Neural-network predictions for materials that may not exist.

## LiSiB₆ (space group Cmce), for T = 300 K
ML-r²SCAN results
monoisotopic lattice thermal conductivity: 24.2 W/m·K

## Pr8Sc4Te9O9 (space group P21)
ML-r²SCAN results
average lattice thermal conductivity κL at 300 K without isotope scattering (Boltzmann transport equation, r2SCAN): 2.15 W/m·K

## Y₂CaSnO₆ (space group R3), for T = 300 K
ML-r2SCAN+U results
monoisotopic lattice thermal conductivity: 9.4 W/m·K

## Cu2MgIn2S5 (space group Cm), at 300 K
ML-r2SCAN+rVV10 results
monoisotopic lattice thermal conductivity: 5.9 W/m·K

## Er₂Al₃N₅ (space group P-1)
ML-r²SCAN results
average lattice thermal conductivity κL at 300 K without isotope scattering (Boltzmann transport equation, r2SCAN): 6.9 W/m·K

## Ba2PuSbO6 (space group I4/m)
ML-r²SCAN results
average lattice thermal conductivity κL at 300 K without isotope scattering (Boltzmann transport equation, r2SCAN): 2.20 W/m·K

## CsKSiTe₂S (space group P-1), for T = 300 K
ML-r2SCAN+rVV10 results
monoisotopic lattice thermal conductivity: 0.37 W/m·K

## Sr₂UO₅ (space group C2/c)
ML-r²SCAN results
average lattice thermal conductivity κL at 300 K without isotope scattering (Boltzmann transport equation, r2SCAN): 2.68 W/m·K

## V₃FeSbSe₂O₁₄ (space group P1), for T = 300 K
ML-r2SCAN+U results
monoisotopic lattice thermal conductivity: 2.07 W/m·K

## VZnPN4 (space group I-4)
ML-r²SCAN results
average lattice thermal conductivity κL at 300 K without isotope scattering (Boltzmann transport equation, r2SCAN): 27.3 W/m·K

## AsSiSe₃ (space group R-3)
ML-r2SCAN+rVV10 results
average lattice thermal conductivity κL at 300 K without isotope scattering (Boltzmann transport equation, r2SCAN): 1.85 W/m·K

## Cs₄K₂La₃Y₃S₁₂ (space group P1), for T = 300 K
ML-r2SCAN+rVV10 results
monoisotopic lattice thermal conductivity: 1.63 W/m·K

## SnPa₂Se₆ (space group R3), for T = 300 K
ML-r2SCAN+rVV10 results
monoisotopic lattice thermal conductivity: 1.29 W/m·K

## YBiCu₂O₂Se₂ (space group P4mm)
ML-r²SCAN results
average lattice thermal conductivity κL at 300 K without isotope scattering (Boltzmann transport equation, r2SCAN): 1.54 W/m·K

## Y₂Al₂SiO₈ (space group P1)
ML-r²SCAN results
average lattice thermal conductivity κL at 300 K without isotope scattering (Boltzmann transport equation, r2SCAN): 3.06 W/m·K

## Li₆Na₃AlSb₄ (space group C222), for T = 300 K
ML-r2SCAN+rVV10 results
monoisotopic lattice thermal conductivity: 1.44 W/m·K

## S6O18 (space group P-1), at 300 K
ML-r²SCAN results
monoisotopic lattice thermal conductivity: 2.05 W/m·K

## Nd₂MoO₆ (space group I4₁/acd)
ML-r²SCAN results
average lattice thermal conductivity κL at 300 K without isotope scattering (Boltzmann transport equation, r2SCAN): 3.07 W/m·K

## FeGaSO₆ (space group P-31c), for T = 300 K
ML-r2SCAN+U results
monoisotopic lattice thermal conductivity: 9.4 W/m·K

## CaHfAs2P2S4 (space group Amm2), at 300 K
ML-r2SCAN+rVV10 results
monoisotopic lattice thermal conductivity: 2.69 W/m·K

## Ba2Si3S8 (space group C2/m), at 300 K
ML-r2SCAN+rVV10 results
monoisotopic lattice thermal conductivity: 1.22 W/m·K

## Na₆Ca₂(CO₃)₄(SO₄) (space group Fd-3), for T = 300 K
ML-r²SCAN results
monoisotopic lattice thermal conductivity: 1.10 W/m·K

## Na₃SmBr₆ (space group R-3), for T = 300 K
ML-r2SCAN+rVV10 results
monoisotopic lattice thermal conductivity: 0.54 W/m·K

## ThPdGe (space group F-43m), temperature: 300
ML-r²SCAN results
average lattice thermal conductivity κL at 300 K without isotope scattering (Boltzmann transport equation, r2SCAN): 3.06 W/m·K